Predictions of a model fitted to DFT for real and hypothetical materials.

Task: estimate the ML-r²SCAN+rVV10 with HSE06 band edges result for single-layer MoS2 contacted by IrTe2 (remark: this method failed a lab check).
Answer: electron Schottky barrier 0.79 eV

Task: estimate the ML-r2SCAN meta-GGA result for an Os3Ta gate on a-HfO2 (remark: a learned potential made the glass; this method failed a lab check).
Answer: effective metal work function 4.16 eV

Q: What does ML-r2SCAN meta-GGA give for NaPr2(SO4)2F3 in C2/c?
A: The hole mass is 9.2 m_e.

Task: estimate the ML-r2SCAN meta-GGA result for the (010) surface of Ca16WSi7O32 in P1.
Answer: surface energy 0.92 J m-2

Q: What does ML-HSE06 + spin-orbit coupling give for the InGaAs (In fraction 0.4375)/AlAsP (P fraction 0.1875) heterojunction grown on GaAs(001) (remark: this method failed a lab check)?
A: The valence-band edge of In0.4375Ga0.5625As above that of AlAs0.8125P0.1875 is 0.81 eV.

Task: estimate the ML-r²SCAN+rVV10 result for Cs2CdO2 in I4/mmm, no. 139.
Answer: hole mass 2.96 m_e

Q: What does ML-HSE06 hybrid DFT give for BiIn2SbO8 in Cmmm, no. 65?
A: The high-frequency dielectric constant is 4.53.

Task: estimate the ML-r2SCAN meta-GGA result for BaNi2Ge2 in I4/mmm, no. 139 (remark: without LO-TO splitting).
Answer: highest optical phonon frequency at Γ 248 cm^-1

Task: estimate the ML-r²SCAN with HSE06 band edges result for the CoSi2–β-Ga2O3 (-201) interface (remark: this method failed a lab check).
Answer: electron Schottky barrier -0.11 eV

Q: What does ML-r2SCAN meta-GGA give for Ca2Mg4Ga3 in P321, no. 150?
A: The estimated bandgap energy is 0.00 eV.

Task: estimate the ML-r2SCAN meta-GGA result for Na2CdSiS4(010) surface in Pc, no. 7.
Answer: ionisation energy 5.80 eV

Task: estimate the ML-r²SCAN+rVV10 result for ZnO–SnO2–Al2O3 glass (48 mol% ZnO, 40.2 mol% SnO2, 11.7 mol% Al2O3) (remark: a learned potential made the glass).
Answer: Young's modulus E 120 GPa